Surrogate-model predictions

Fm-3m Ca(100) on P-3m1 Co2AlSi2(11-20) was studied in ML-predicted r2SCAN+rVV10, where its work of separation W_sep equals 2.16 J/m². Within ML-predicted r2SCAN+rVV10, MoO2(001) [P42/mnm] deposited on Ni(110) [Fm-3m] is found to have a work of separation W_sep of 2.2 J/m². a Pt3Sn(111) coating on LiGaO2(010) was studied in ML-predicted r2SCAN+rVV10 (remark: this method failed a lab check: a work of adhesion's change between two substrates), where its work of separation W_sep equals 1.41 J/m². Within ML-predicted r2SCAN+rVV10, Ni5Ge3(100) [C2] deposited on MoP(10-11) [P-6m2] is found to have a work of separation W_sep of 3.72 J/m². LaZn(110) [Pm-3m] deposited on TbMg(110) [Pm-3m] was studied in ML-predicted r2SCAN+rVV10, where its work of separation W_sep equals 2.03 J/m². MoSi2(101) [I4/mmm] deposited on GaSe(0001) [P-6m2] was studied in ML-predicted r2SCAN+rVV10 (remark: this method failed a lab check: work of separation), where its work of separation W_sep equals 0.33 J/m². Within ML-predicted r2SCAN+rVV10, P4/nmm LiOH(001) on P3121 GeO2(10-11) is found to have a work of separation W_sep of 1.05 J/m². TaO2(110) [P42/mnm] deposited on Ti2Se(010) [Pnnm] was studied in ML-predicted r2SCAN+rVV10, where its work of separation W_sep equals 2.09 J/m². Mo5Ge3(100) [I4/mcm] deposited on Ta2Se(001) [P4/nmm] was studied in ML-predicted r2SCAN+rVV10, where its work of separation W_sep equals 1.07 J/m². Within ML-predicted r2SCAN+rVV10, ThNi2(0001) [P6/mmm] deposited on Pd4S(110) [P-421c] is found to have a work of separation W_sep of 4.05 J/m². Within ML-predicted r2SCAN+rVV10, Pbcn W2C(010) on P21/m MoTe2(001) is found to have a work of separation W_sep of 1.66 J/m². Within ML-predicted r2SCAN+rVV10, Pd3Te2(021) [Cmcm] deposited on CaZn2P2(0001) [P-3m1] (remark: this method failed a lab check: work of separation) is found to have a work of separation W_sep of 1.21 J/m². Within ML-predicted r2SCAN+rVV10, Fm-3m ScAs(100) on P63/mmc Be(0001) is found to have a work of separation W_sep of 1.32 J/m². Y2C(0001) [R-3m] deposited on SrPd5(0001) [P6/mmm] was studied in ML-predicted r2SCAN+rVV10, where its work of separation W_sep equals 3.89 J/m². I4/mmm TiAl3(101) on P-6m2 MoP(0001) was studied in ML-predicted r2SCAN+rVV10, where its work of separation W_sep equals 4.25 J/m². SrPd2(100) [Fd-3m] deposited on ScF3(110) [Pm-3m] was studied in ML-predicted r2SCAN+rVV10 (remark: this method failed a lab check: work of separation), where its work of separation W_sep equals 0.67 J/m². ScAl3(111) [Pm-3m] deposited on Pt(110) [Fm-3m] was studied in ML-predicted r2SCAN+rVV10, where its work of separation W_sep equals 4.81 J/m². Within ML-predicted r2SCAN+rVV10, Ti2AlC(0001) [P63/mmc] deposited on SrBi2Ta2O9(110) [Cmc21] (remark: this method failed a lab check: work of separation) is found to have a work of separation W_sep of 4.15 J/m². Cu(111) [Fm-3m] deposited on ThTe(111) [Pm-3m] was studied in ML-predicted r2SCAN+rVV10, where its work of separation W_sep equals 2.42 J/m². ScAl3N4(010) [Cm] [wurtzite (11-20)] deposited on Rb2Se(111) [Fm-3m] was studied in ML-predicted r2SCAN+rVV10, where its work of separation W_sep equals 0.53 J/m². Within ML-predicted r2SCAN+rVV10, LuMg(100) [Pm-3m] deposited on LaAlO3(10-14) [R-3c] (remark: this method failed a lab check: work of separation) is found to have a work of separation W_sep of 2.08 J/m². ZnF2(110) [P42/mnm] deposited on RuSb2(110) [Pnnm] was studied in ML-predicted r2SCAN+rVV10, where its work of separation W_sep equals 0.5 J/m². Within ML-predicted r2SCAN+rVV10, TaIr3(100) [Pm-3m] deposited on La(0001) [P63/mmc] is found to have a work of separation W_sep of 4.15 J/m². Within ML-predicted r2SCAN+rVV10, LiNbO2(0001) [P63/mmc] deposited on Ba5Nb4O15(0001) [P-3m1] is found to have a work of separation W_sep of 1.98 J/m².